Al<sub>2</sub>Sn<sub>5</sub>N<sub>3</sub> (space group R-3m) / ML-r²SCAN / figure of merit ρλ along the optimal transport axis 14.4 ×10⁻¹⁶ Ω m²
ZrMgCu10 (space group Pmmm) / ML-r²SCAN / figure of merit ρλ along the optimal transport axis 8.0 ×10⁻¹⁶ Ω m²